{"compound": "(2 2 1) Ca₃CdS₄ surface", "space_group": "P4̄3m", "method": "ML-r2SCAN", "ionization potential [eV]": 5.00}
{"compound": "(3 1 1̄) GaTaO₂(OH)₂ surface", "space_group": "C2/m", "method": "ML-r²SCAN+rVV10", "ionization potential [eV]": 5.83}
{"compound": "Nd4URe2PbO15", "space_group": "P-4", "system": "(113) surface", "method": "ML-r2SCAN", "remark": "4f levels left out", "ionization potential [eV]": 4.65}
{"compound": "(0 0 1) SnSiTe₃ surface", "space_group": "C2", "method": "ML-r2SCAN", "ionization potential [eV]": 5.04}
{"compound": "(1 1 1) MnF₂ surface", "space_group": "Pbcn", "method": "ML-r2SCAN", "ionization potential [eV]": 5.69}
{"compound": "(0001) MgAl₂TeSeS₂ surface", "space_group": "R3m", "method": "ML-r²SCAN+rVV10", "ionization potential [eV]": 5.30}
{"compound": "(1 0 1̄) PRuBr surface", "space_group": "P2₁/c", "method": "ML-r2SCAN", "ionization potential [eV]": 5.55}
{"compound": "(0 0 1) Sb₆Ag₅O₁₂ surface", "space_group": "P1̄", "method": "ML-r²SCAN+U+rVV10", "ionization potential [eV]": 5.25}
{"compound": "(112̄0) CaGe(BO₃)₂ surface", "space_group": "R3̄", "method": "ML-r2SCAN", "ionization potential [eV]": 7.14}
{"compound": "(1 1 1̄) LiSrInSb₂ surface", "space_group": "P2/m", "method": "ML-r2SCAN", "ionization potential [eV]": 3.93}
{"compound": "Be2GaSbTe2", "space_group": "Imm2", "system": "(100) surface", "method": "ML-r²SCAN+rVV10", "ionization potential [eV]": 5.10}
{"compound": "(101̄4) FrLaSe₂ surface", "space_group": "R3̄m", "method": "ML-r²SCAN+rVV10", "ionization potential [eV]": 4.55}
{"compound": "ErVO4", "space_group": "I41/amd", "system": "(100) surface", "method": "ML-r2SCAN", "remark": "4f levels left out", "ionization potential [eV]": 7.65}
{"compound": "Al31Ge16BiS16", "space_group": "P2", "system": "(101) surface", "method": "ML-r²SCAN+rVV10", "ionization potential [eV]": 5.00}
{"compound": "Al2TeSe2", "space_group": "Cc", "system": "(010) surface", "method": "ML-r²SCAN+rVV10", "ionization potential [eV]": 5.74}
{"compound": "(1 0 1) BaB₂Se₄ surface", "space_group": "I4/m", "method": "ML-r2SCAN", "ionization potential [eV]": 5.53}
{"compound": "(011̄2) CsCuGaAt₅ surface", "space_group": "P3", "method": "ML-r²SCAN+rVV10", "ionization potential [eV]": 5.21}
{"compound": "(0 1 0) Pd₂S₃ surface", "space_group": "Pmmn", "method": "ML-r²SCAN+rVV10", "ionization potential [eV]": 5.22}
{"compound": "(0 1 0) PtBr₂ surface", "space_group": "Pnnm", "method": "ML-r²SCAN+rVV10", "ionization potential [eV]": 6.14}
{"compound": "(112̄0) Sr₄GeO₆ surface", "space_group": "R3̄c", "method": "ML-r2SCAN", "ionization potential [eV]": 3.74}
{"compound": "(1 1 0) Ti₂Sn₃O₁₀ surface", "space_group": "I4/m", "method": "ML-r²SCAN+rVV10", "ionization potential [eV]": 7.74}
{"compound": "(0 1 1) Nd₄Sn₂O₇Te₂Se surface", "space_group": "P1", "method": "ML-r2SCAN", "remark": "4f levels left out", "ionization potential [eV]": 4.74}
{"compound": "(0 1 0) BeCd₃Se₄ surface", "space_group": "Pmn2₁", "method": "ML-r²SCAN+rVV10", "ionization potential [eV]": 6.01}
{"compound": "(0 0 1) NiS₂O₇ surface", "space_group": "P2₁/c", "method": "ML-r²SCAN+U", "ionization potential [eV]": 8.90}
{"compound": "(1̄ 1 2) Mn₇(AuO₄)₆ surface", "space_group": "P1̄", "method": "ML-r2SCAN", "ionization potential [eV]": 6.76}
{"compound": "SnTiO4", "space_group": "P2/c", "system": "(111) surface", "method": "ML-r²SCAN+U", "ionization potential [eV]": 7.54}
{"compound": "(0 0 1) LiNiAsO₄ surface", "space_group": "P1", "method": "ML-r²SCAN+U", "ionization potential [eV]": 6.94}
{"compound": "C15H16N2O6", "space_group": "P21", "system": "(001) surface", "method": "ML-r²SCAN+rVV10", "ionization potential [eV]": 5.66}
{"compound": "(2 1 1) LaLuCo₂O₇ surface", "space_group": "Fd3̄m", "method": "ML-r2SCAN", "ionization potential [eV]": 4.91}
{"compound": "(101̄4) InBO₃ surface", "space_group": "R3̄c", "method": "ML-r²SCAN+rVV10", "ionization potential [eV]": 7.17}
{"compound": "(0 1 1) CaMgSe₂ surface", "space_group": "Pmn2₁", "method": "ML-r²SCAN+rVV10", "ionization potential [eV]": 5.48}
{"compound": "(1 0 1̄) CsAs₂S₄ surface", "space_group": "P1̄", "method": "ML-r2SCAN", "ionization potential [eV]": 4.66}